Machine-learning estimates, not calculations

When the F interstitial as a nearest neighbour of a single Sn atom replacing C in 4H-SiC in P63mc is calculated with ML-estimated HSE06, the fixed-charge binding energy for Sn_C(+1) + F_i(+1) → Sn_C–F_i(+2) is 0.86 eV.

We ran surrogate HSE06 on C on Zn's site next to Cl on Te's site in zinc-blende ZnTe and found that its binding energy with pair and constituents neutral is 1.58 eV.

We ran ML-estimated HSE06 on In on Mo's site next to Sn on Mo's site in bulk 2H-MoS2 and found that its neutral binding energy is 0.07 eV.

When the Cd_Hf-In_Hf complex in polar orthorhombic HfO2 is calculated with ML-estimated HSE06, the binding energy associated with Cd_Hf(0) + In_Hf(-1) → Cd_Hf–In_Hf(-1) is 0.42 eV.

When the Na_Y-V_Y complex in bixbyite Y2O3 is calculated with surrogate HSE06, the pair binding energy at total charge -3 is 0.18 eV.

We ran surrogate HSE06 on Ta replacing an Al atom paired with substitutional Zr on the Al sublattice in α-Al2O3 and found that its binding energy for Ta_Al(+2) + Zr_Al(+1) → Ta_Al–Zr_Al(+3) is -0.71 eV.

We ran ML-HSE06 on the nearest-neighbour configuration of the H interstitial and a single W atom replacing Be in wurtzite BeO in P63mc and found that its neutral-state association energy is 3.87 eV.

We ran ML-HSE06 on the nearest-neighbour configuration of Sn substituting for Si and the N_Ge substitutional defect in SiGe, ordered as zinc blende (the real alloy is random) and found that its binding energy of the -1 complex is 0.66 eV.

When an Al_Ga substitution next to yttrium in place of one indium atom in InGaZnO4 in P2/m (an ordered alloy) is calculated with estimated HSE06, the neutral binding energy is 0.03 eV.

When the Sc-on-Zn substitution adjacent to one Mg atom in place of a host Zn atom in wurtzite ZnO is calculated with ML-HSE06, the association energy for Mg_Zn(0) + Sc_Zn(+1) → Mg_Zn–Sc_Zn(+1) is 0.02 eV.

When a nearest-neighbor pair of an Y_Cd substitution and substitutional Si on the Cd sublattice in zinc-blende CdTe in F-43m is calculated with surrogate HSE06, the binding energy (positive if they attract) (between neutral defects) is 0.25 eV.

We ran surrogate HSE06 on substitutional W on the Al site as a nearest neighbour of Ga on the Al sublattice in wurtzite AlN and found that its binding energy of the pair in charge state +2 is -0.05 eV.

We ran surrogate HSE06 on a single Be atom replacing Si in the first coordination shell of Lu at a site normally held by Si in α-quartz SiO2 and found that its binding energy for all-neutral constituents is 2.61 eV.

We ran surrogate HSE06 on a single W atom replacing Zr as a nearest neighbour of Ba substituting for Zr in monoclinic ZrO2 and found that its binding energy for Ba_Zr(-2) + W_Zr(+2) → Ba_Zr–W_Zr(0) is 1.21 eV.

We ran ML-HSE06 on Cd on Ga's site next to a vacancy of O in beta-Ga2O3 (remark: shallow levels aren't counted) and found that its transition level above valence band (+1/-1) is 3.06 eV.

When interstitial Fe immediately neighbouring substitutional Y on the Mg site in rock-salt MgO is calculated with ML-estimated HSE06 (remark: shallow levels aren't counted), the thermodynamic 0/-1 level above the valence band is 6.34 eV.

We ran ML-predicted r2SCAN on Sn on interstitial sites in the +2 charge state in In2O3 in Ia-3 (bixbyite) and found that its migration energy is 1.42 eV.

When Hf on Si's site next to Ta on Si's site in β-Si3N4 is calculated with estimated HSE06, the Fermi-level-dependent binding energy at the valence band's top is 0.16 eV.

We ran surrogate HSE06 on the W_La-Na_i complex in hexagonal La2O3 (remark: shallow levels aren't counted) and found that its transition level above valence band (-1/-2) is 4.62 eV.

When In migration by the interstitial mechanism in ZnSe in F-43m (zinc-blende, charge +1) is calculated with ML-predicted r2SCAN, the activation energy for migration is 0.92 eV.

We ran estimated HSE06 on a chlorine interstitial paired with a chromium atom at an interstitial site in diamond cubic Si in Fd-3m and found that its pair binding energy (Cl_i(+1) + Cr_i(+1) → Cl_i–Cr_i(+2)) is 0.14 eV.

When Br_int in the +1 charge state in zinc-blende AlAs is calculated with estimated r2SCAN, the energy barrier for diffusion (excluding formation) is 1.36 eV.

We ran ML-estimated r2SCAN on Mo in interstitial configuration with charge +1 in hafnon, HfSiO4 and found that its migration barrier is 1.05 eV.

When migration of the vanadium interstitial in bulk 2H-tungsten(IV) selenide in P63/mmc (charge state +2) is calculated with estimated HSE, the migration barrier is 1.33 eV.